Estimated by a model fitted to DFT

At the ML-HSE06 hybrid DFT level, a complex of substitutional vanadium and Li in an interstitial position in germanium shows an E<sub>bind</sub> (positive if bound) for (vanadium<sub>Ge</sub>-Li<sub>i</sub>)<sup>••</sup> formed from vanadium<sub>Ge</sub><sup>•</sup> + Li<sub>i</sub><sup>•</sup> of -0.08 eV.
According to ML-HSE06, the nearest-neighbour configuration of the Na interstitial and F substituting for O in m-HfO2 has a binding energy of the complex formed via F_O(0) + Na_i(-1) → F_O–Na_i(-1) of 0.62 eV.
At the ML-HSE06 level, substitutional Li on the Ga sublattice next to a Mg atom occupying a Ga site in crystalline InGaZnO4, with Ga and Zn ordered in rows shows a fixed-charge binding energy for Li_Ga(-1) + Mg_Ga(-1) → Li_Ga–Mg_Ga(-2) of -0.17 eV.
At the estimated HSE06 level, Be on Ca's site next to a vacancy of F in fluorite CaF2 shows a binding energy of the neutral pair of 0.49 eV.
According to estimated HSE06, B occupying one C site with the In-on-Si substitution as its nearest neighbour in 4H-SiC has a complex binding energy for total charge 0 of 1.39 eV.
According to ML-HSE06, the nearest-neighbour configuration of F substituting for O and Y at a site normally held by Ga in β-Ga2O3 has a binding energy (attraction positive) for F_O(+1) + Y_Ga(0) → F_O–Y_Ga(+1) of 0.16 eV.
According to surrogate HSE06, H at an interstitial site immediately neighbouring one Cu atom in an interstitial position in cubic Y2O3 in Ia-3 has a pair binding energy at total charge 0 of 0.62 eV.
According to ML-hybrid DFT (HSE06), W on La's site next to interstitial vanadium (V, which isn't a vacancy) in hexagonal La2O3 in P-3m1 has a binding energy of the complex (W_La⁻ + vanadium_i⁰ → (W_La–vanadium_i)⁻, positive means attraction) of 1.92 eV.
According to surrogate HSE06, La substituting for Ga with the Be-on-Ga substitution as its nearest neighbour in α-GaN has a complex binding energy for total charge +1 of 1.04 eV.
According to ML-estimated HSE06, a chlorine atom occupying a nitrogen site paired with an iron atom at an interstitial site in bulk hexagonal BN has a binding energy (positive if they attract) (Fermi level at the valence band's top) of -2.61 eV.
According to surrogate HSE06, an interstitial O atom paired with Si substituting for Zr at nearest-neighbour distance in HfZrO4 in Pc (an ordered alloy) has a binding energy (positive if they attract) (Fermi level at the host's own trapped hole's level) of 0.54 eV.
According to ML-predicted HSE06, magnesium replacing an aluminum atom paired with tin substituting for aluminum in θ-Al2O3 has a binding energy (positive if they attract) (Mg_Al(-1) + Sn_Al(+1) → Mg_Al–Sn_Al(0)) of 0.59 eV.
At the ML-predicted HSE06 level, a nearest-neighbor pair of interstitial beryllium and gallium on the zirconium site in monoclinic ZrO2 shows a binding energy when E_F lies at the host's own trapped hole's level of 0.26 eV.
At the estimated HSE06 level, the nearest-neighbour pair of the Li interstitial and one F atom in an interstitial position in α-quartz SiO2 in P3221 shows a binding energy (positive if they attract) (between neutral defects) of 6.88 eV.
At the ML-HSE06 level, a single Ba atom replacing Ga adjacent to N on the As sublattice in In0.5Ga0.5As, with In and Ga in alternate (001) planes (the real alloy is mostly random) shows a binding energy in the neutral charge state of 0.98 eV.
At the surrogate HSE06 level, the Cr_i defect directly beside substitutional Lu on the Zn site in zinc-blende ZnSe shows an association energy for Lu_Zn(+1) + Cr_i(+2) → Lu_Zn–Cr_i(+3) of -0.65 eV.
At the surrogate HSE06 level, the Sn-on-Zn substitution with the Li_i defect as its nearest neighbour in wurtzite ZnO shows a pair binding energy at total charge +1 of 0.06 eV.
According to estimated HSE06, the nearest-neighbour pair of one Sn atom in place of a host Al atom and an interstitial H atom in wurtzite AlN has an energy lowering upon pairing, Sn_Al(+1) + H_i(+1) → Sn_Al–H_i(+2) of -0.52 eV.
At the ML-estimated HSE06 level, a complex of the cobalt interstitial and the vanadium interstitial in diamond cubic Si shows a binding energy of the complex (neutral defects, isolated defects minus complex) of 0.93 eV.
According to ML-estimated HSE06, a Li_i interstitial beside zirconium on the gallium site in zinc-blende GaAs has a binding energy (positive if they attract) (Zr_Ga(+1) + Li_i(+1) → Zr_Ga–Li_i(+2)) of -0.26 eV.
According to ML-predicted HSE06, an extra, interstitial manganese atom beside a hydrogen atom at an interstitial site in zircon, ZrSiO4 has a binding energy at E_F = mid-gap of 0.08 eV.
According to ML-estimated HSE06, the Ga_Se-La_W pair in 2H-WSe2 has a binding energy (positive if they attract) (between neutral defects) of 1 eV.
At the ML-HSE06 level, the nearest-neighbour pair of Li at a site normally held by Al and the Ba-on-La substitution in rhombohedral LaAlO3 in R-3c shows an energy lowering upon pairing, Ba_La(0) + Li_Al(+1) → Ba_La–Li_Al(+1) of 0.61 eV.
At the ML-predicted HSE06 level, La at a site normally held by In as a nearest neighbour of the O_i defect in bixbyite In2O3 shows a binding energy (positive if they attract) (La_In(0) + O_i(+2) → La_In–O_i(+2)) of 0.51 eV.